Approximate values: calculated results with some random noise added.

With exchange and correlation described by approximate HSE06, the binding energy (positive if they attract) (F_N(+2) + P_N(0) → F_N–P_N(+2)) for F on N's site next to P on N's site in wurtzite GaN (P63mc) is about -0.07 eV.
What does approximate PBE0 give for the binding energy (positive if they attract) (F_O(0) + Zr_Y(+1) → F_O–Zr_Y(+1)) of F on O's site next to Zr on Y's site in cubic Y2O3 (Ia-3)? -0.1 eV.
Within the approximate HSE06 approximation, the binding energy (positive if they attract) (Fermi level at mid-gap) for a nearest-neighbor S_{P}–V_{Ga} pair in zinc blende gallium phosphide (remark: v_Ga can rearrange into a lower defect) takes the value 1.77 eV.
For a nearest-neighbor F_{C}–O_{i} pair in 4H-silicon carbide, the binding energy (positive if they attract) (F_C(+1) + O_i(0) → F_C–O_i(+1)) at the approximate r2SCAN level of theory is about 5.43 eV.
